# Approximate values from a learned model for possibly hypothetical materials

[ML-r2SCAN, quasi-harmonic to first order] Li6MgAl2 in R-3m: average linear CTE at room temperature (r2SCAN) = 30 10⁻⁶/K
[ML-r2SCAN meta-GGA] PaNiC₂ in P4/mmm: shear modulus of elasticity = 120 GPa